Surrogate-model predictions for possibly hypothetical materials

Crystal & Space group & Theory & Static dielectric constant ε$_0$ \\
\hline
Rb$_4$YAc$_3$O$_8$ & R$\bar{3}$m & ML-r²SCAN & 20.0 \\
AsSe$_2$ & P2$_1$ & ML-r²SCAN and r²SCAN+rVV10 & 12.4 \\
KRb₅Zn₃S₆ & I4̄m2, No. 119 & ML-r²SCAN & 8.5 \\
CuCdScS$_3$ & R3m & ML-r²SCAN & 14.8 \\
Ca$_3$Zn$_3$Ag$_6$O$_{16}$ & Aea2 & ML-r²SCAN+U and HSE06 & 10.8 \\
C7H13Cl2N3O2 & P21 & ML-r²SCAN+U and HSE06 & 4.25 \\
MgSnF$_6$ & P$\bar{1}$ & ML-PBEsol+U & 5.10 \\
Be$_2$BPN$_4$ & I$\bar{4}$2m & ML-r²SCAN & 8.4 \\
Rb$_3$Fe$_2$GaO$_6$ & P2$_1$ & ML-r²SCAN & 10.2 \\
Ca$_2$NiN$_2$ & C2/m & ML-r²SCAN and HSE06 & 13.6 \\
LaPuIn$_2$Se$_4$ & P2/m & ML-r²SCAN and r²SCAN+rVV10 & 29.4 \\
ScAlCO & P6$_3$mc & ML-r²SCAN & 18.1 \\
Zn(N$_3$)$_2$ & C2 & ML-r²SCAN & 4.94 \\
Ti3O3N2 & Cm & ML-r²SCAN and r²SCAN+rVV10 & 37.3 \\
CaNi$_2$F$_6$ & P$\bar{3}$1m & ML-r²SCAN & 5.61 \\
KOH & Pnma & ML-r²SCAN & 8.6 \\